Surrogate-model predictions

## film of Ta₂B (101) on FeP₂ (001)
ML-r²SCAN+rVV10 results
remark: this method failed a lab check: work of separation
work of separation: 4.24 J/m²

## film of ZrIr₃ (100) on ZnIn₂Se₄ (100)
ML-r²SCAN+rVV10 results
remark: this method failed a lab check: work of separation
work of separation: 2.7 J/m²

## film of SmRh (111) on Al (111)
ML-r²SCAN+rVV10 results
work of separation: 3.45 J/m²

## Pnma TiSi(210) on Fm-3m Rh(111)
ML-r²SCAN+rVV10 results
work of separation: 4.64 J/m²